amorphous Ga64Al28Ti8 oxide
functional: ML-r2SCAN meta-GGA
remark: a learned potential made the glass
predicted gap with tail states: 3.32 eV

Au2GeHgS3Se (space group #8)
functional: ML-r2SCAN meta-GGA
E_f: -0.16 eV atom⁻¹

monolayer PtS2 on TiTe2
functional: ML-r2SCAN+rVV10
Wad (unrelaxed): 0.27 J/m^2

LaYO3/PbHfO3 heterojunction (substrate: PbHfO3(001))
functional: an ML model of a dielectric-dependent hybrid + spin-orbit coupling
remark: this method failed a lab check
valence-band offset (LaYO3 minus PbHfO3): -0.80 eV

Ge8Si15Se62S15 glass (at.%)
functional: ML-r2SCAN meta-GGA
remark: a learned potential made the glass
static relative permittivity εr: 6.23

ScSi6Sr6Y3 (space group #127)
functional: ML-r2SCAN meta-GGA
bulk modulus B: 46.0 GPa

AlAs/InGaP (In content 68.75%) heterojunction (substrate: InP(001))
functional: ML-HSE06 + spin-orbit coupling
remark: this method failed a lab check
valence-band offset (AlAs minus In0.6875Ga0.3125P): -0.05 eV

Co2H3O9P3Pb (space group #8)
functional: ML-r2SCAN+U and HSE06
electronic contribution to the dielectric constant: 3.19